Neural-network predictions (not calculations)

When ZrTa(VO4)3 [R3c] (at 300 K) is calculated with ML-DFT-r2SCAN, the isotopically pure lattice thermal conductivity is 1.18 W/m-K.